Machine-learning estimates, not calculations

Ir (100)/Ti2GaC (0001) by ML-predicted r2SCAN+rVV10 => work of separation 6.97 J/m²
Nb3Pt (100)/Nb3Se4 (11-20) by ML-predicted r2SCAN+rVV10 => work of separation 2.02 J/m²
monoclinic Ga2O3 (100)/Cs2O (0001) by ML-predicted r2SCAN+rVV10 => work of separation 0.45 J/m²
VB2 (10-11)/Si (111) by ML-predicted r2SCAN+rVV10 (remark: this method failed a lab check: work of separation) => work of separation 2.36 J/m²
Fm-3m Ca(100) on F-43m BP(100) by ML-predicted r2SCAN+rVV10 (remark: this method failed a lab check: work of separation) => work of separation 3 J/m²
I4/mcm CuAl2(101) on Fm-3m GdSb(100) by ML-predicted r2SCAN+rVV10 => work of separation 1.54 J/m²
SiSe2 (010)/cubic CdSe (110) by ML-predicted r2SCAN+rVV10 => work of separation 0.21 J/m²
YGe3 (010)/SrTiO3 (100) by ML-predicted r2SCAN+rVV10 (remark: this method failed a lab check: work of separation) => work of separation 3.23 J/m²
CuAl (10-1)/YPt3 (100) by ML-predicted r2SCAN+rVV10 => work of separation 4.61 J/m²
hexagonal C (0001)/As2S3 (010) by ML-predicted r2SCAN+rVV10 (remark: this method failed a lab check: work of separation) => work of separation 0.23 J/m²
Ag2O3 (110)/Bi2Se3O10 (100) by ML-predicted r2SCAN+rVV10 => work of separation 0.66 J/m²
LaPd3 (110)/CuAl2 (110) by ML-predicted r2SCAN+rVV10 => work of separation 3.62 J/m²